Machine-learning estimates, not calculations

[estimated HSE06] wurtzite GaN (P63mc), interstitial Fe next to interstitial Ga: Fermi-level-dependent binding energy at the valence band's top = -1.98 eV
[ML-estimated HSE06] quartz-type GeO2, carbon at an oxygen site next to an extra, interstitial copper atom: fixed-charge binding energy for C_O(-1) + Cu_i(+1) → C_O–Cu_i(0) = 2.21 eV
[surrogate HSE06] α-quartz SiO2, Be occupying one Si site with an empty O lattice site as its nearest neighbour: pair binding energy at total charge -1 = 2.86 eV
[estimated HSE06] cubic In2O3, nearest-neighbor pair of phosphorus in place of one indium atom and a Mo_In substitution: association energy for Mo_In(+1) + P_In(+2) → Mo_In–P_In(+3) = -0.02 eV